crystal & space group & system & functional & remark & result \\
\hline
Te₂O₅ (001) with a Ta₂Ni (110) overlayer & - & - & ML-r2SCAN+rVV10 & this method failed a lab check & work of separation 4.80 J/m² \\
amorphous tungsten lanthanum oxynitride (W₀.₈₂La₀.₁₈O₁.₇₈₈N₀.₆₂₈) & - & - & ML-r2SCAN+rVV10 & a learned potential made the glass & formation energy -2.11 eV/atom \\
monoclinic Tl₂SnSe₂S & P2/m, no. 10 & - & ML-r2SCAN+rVV10 & - & estimated band gap 0.75 eV \\
largely disordered CuTi/a-ZrO₂ stack, interfacial oxygen 7 nm⁻² & - & - & ML-r2SCAN meta-GGA & a learned potential made the glass & unrelaxed work of separation 3.92 J/m² \\
K5LiIn2NHS5 & Cc & - & ML-r2SCAN+rVV10 & - & mean electron effective mass 0.41 electron masses \\
NaIn2GaF6 & Fm-3m & - & ML-r2SCAN meta-GGA & - & hole mass 2.52 m_e \\
Ta7NbW4 & Immm & neutral Ta vacancy, Ta-rich & ML-r2SCAN+rVV10 & - & formation energy 3.60 eV \\
tetragonal CoAlB & I4̄m2, no. 119 & - & ML-r2SCAN meta-GGA & - & plasma frequency 4.40 eV \\
triclinic Sc₇V₉O₂₄ & P1, no. 1 & neutral O monovacancy (v_{O}), oxygen chemical potential at its upper limit & ML-r2SCAN meta-GGA & - & formation energy 5.75 eV \\
amorphous S₀.₆₇La₀.₁₇As₀.₁₆ & - & - & ML-r2SCAN meta-GGA & a learned potential made the glass & static dielectric constant 14.6 \\
SeO₂ (100) with a MgAs₄ (100) overlayer & - & - & ML-r2SCAN+rVV10 & this method failed a lab check & work of separation 0.50 J/m² \\
triclinic C₁₁H₁₅NdO₁₀ & P1̄, no. 2 & - & ML-r2SCAN+rVV10 & 4f levels left out & estimated band gap 4.09 eV \\
FeVO2(PO4) & P21/c & - & ML-r2SCAN meta-GGA & - & hole mass 23.3 m_e \\
Ti₂AlN (0001)/TiO₂ (110) (P4₂/mnm) Schottky contact & - & - & ML-r2SCAN+rVV10 with HSE06 band edges & this method failed a lab check & electron barrier 0.30 eV \\
trigonal RuGa₂ & P3̄m1, no. 164 & (011̄2) surface & ML-r2SCAN meta-GGA & - & surface energy 1.39 J/m² \\
amorphous Cu66Hf34 & - & - & ML-r2SCAN meta-GGA & a learned potential made the glass & density 11.37 g/cm³ \\
amorphous Bi₀.₅₂As₀.₃₉Ge₀.₀₉ & - & - & ML-r2SCAN+rVV10 & a learned potential made the glass & Young's modulus 30.4 GPa \\
rhombohedral Ba₂LaAsO₆ & R3̄, no. 148 & Ba monovacancy (VBa), growth conditions most conducive to defect formation & ML-r2SCAN with HSE06 band edges & further charges may be stable & formation energy with Fermi level in mid gap -0.60 eV \\
Co (0001)/wurtzite-type AlN (101̄0) & - & - & ML-r2SCAN+rVV10 with HSE06 band edges & - & electron barrier 3.05 eV \\
Ca2ZrTiSi2O10 & P-1 & Li on Ca's site & ML-r2SCAN with HSE06 band edges & further charges may be stable & transition level above valence band (0/-1) 1.37 eV \\
hexagonal Ba₃Mn₂HfO₉ & P6₃/mmc, no. 194 & for T = 300 K & ML-r2SCAN+U & - & isotopically pure lattice thermal conductivity 6.5 W/(m K) \\
trigonal TiHfN & P3m1, no. 156 & - & ML-r2SCAN meta-GGA & - & resistivity at 300 K 41.1 μΩ cm \\
trigonal Ba₅Ga₃SiB₂ & P3̄m1, no. 164 & - & ML-DFT (PBEsol) & - & shear modulus 17.2 GPa \\
orthorhombic HfGeI₆ & Pna2₁, no. 33 & (100) surface & ML-r2SCAN meta-GGA & - & surface energy 0.05 J/m² \\